## BaMgC2N4 (Pbca), 300 K
ML-r2SCAN results
isotopically pure lattice thermal conductivity: 1.59 W/(m K)

## ordered CdSe0.25S0.75 (I-42m), 300 K
ML-r2SCAN results
isotopically pure lattice thermal conductivity: 8.1 W/(m K)

## Ta7Cu3O19 (P-1), 300 K
ML-r2SCAN+U results
isotopically pure lattice thermal conductivity: 1.75 W/(m K)

## Al2Si3O9 (P63/m)
ML-r2SCAN results
mean lattice thermal conductivity with one isotope of each element at 300 K by the Boltzmann equation in r2SCAN: 14.6 W/(m K)

## GaBeSiP3 (P31m), 300 K
ML-r2SCAN+rVV10 results
isotopically pure lattice thermal conductivity: 60 W/(m K)

## ordered Al0.5Ga0.5P (P2/c), 300 K
ML-r2SCAN results
isotopically pure lattice thermal conductivity: 33 W/(m K)

## OsLi4H6 (R-3c), 300 K
ML-r2SCAN results
isotopically pure lattice thermal conductivity: 3.2 W/(m K)

## KHfO2(SeO4)·H2O (P21/c)
ML-r2SCAN results
mean lattice thermal conductivity with one isotope of each element at 300 K by the Boltzmann equation in r2SCAN: 1.01 W/(m K)

## AlAgOTe (Cc), 300 K
ML-r2SCAN results
isotopically pure lattice thermal conductivity: 1.26 W/(m K)

## Ag2ZnGeAs2S7 (P3), 300 K
ML-r2SCAN results
isotopically pure lattice thermal conductivity: 0.69 W/(m K)

## LaLi2IO6 (R-3), temperature: 300
ML-r2SCAN+rVV10 results
mean lattice thermal conductivity with one isotope of each element at 300 K by the Boltzmann equation in r2SCAN: 2.99 W/(m K)

## LuZn2AsPtO8 (R-3m)
ML-r2SCAN results
mean lattice thermal conductivity with one isotope of each element at 300 K by the Boltzmann equation in r2SCAN: 7.6 W/(m K)

## Tc2Tm2O7 (Fd-3m), 300 K
ML-r2SCAN results
isotopically pure lattice thermal conductivity: 2.86 W/(m K)

## Ba3AlN3 (P63/m), at 300 K
ML-r2SCAN results
isotopically pure lattice thermal conductivity: 2.39 W/(m K)

## Ga4Sb3As (I-42m), at 300 K
ML-r2SCAN+rVV10 results
isotopically pure lattice thermal conductivity: 23.1 W/(m K)

## Rb4As2S5 (Cm), 300 K
ML-r2SCAN+rVV10 results
isotopically pure lattice thermal conductivity: 0.49 W/(m K)

## Cd6Zn7Cs4Sb10 (R3c), temperature: 300
ML-r2SCAN results
mean lattice thermal conductivity with one isotope of each element at 300 K by the Boltzmann equation in r2SCAN: 0.53 W/(m K)

## V2MoWO10 (P-4), at 300 K
ML-r2SCAN+U+rVV10 results
isotopically pure lattice thermal conductivity: 5.3 W/(m K)

## HfCdCs2S4 (Fddd)
ML-r2SCAN+rVV10 results
mean lattice thermal conductivity with one isotope of each element at 300 K by the Boltzmann equation in r2SCAN: 0.53 W/(m K)

## Pd3CuY4O10 (P-1)
ML-r2SCAN results
mean lattice thermal conductivity with one isotope of each element at 300 K by the Boltzmann equation in r2SCAN: 7.6 W/(m K)

## VO5As (C2), temperature: 300
ML-r2SCAN results
mean lattice thermal conductivity with one isotope of each element at 300 K by the Boltzmann equation in r2SCAN: 5.3 W/(m K)

## La6AsPO12 (Pc), 300 K
ML-r2SCAN+rVV10 results
isotopically pure lattice thermal conductivity: 1.41 W/(m K)

## Mn2Gd2O7 (P21), temperature: 300
ML-r2SCAN results
mean lattice thermal conductivity with one isotope of each element at 300 K by the Boltzmann equation in r2SCAN: 4.4 W/(m K)

## Gd5AsMo2O16 (P2/c), temperature: 300
ML-r2SCAN results
mean lattice thermal conductivity with one isotope of each element at 300 K by the Boltzmann equation in r2SCAN: 2.04 W/(m K)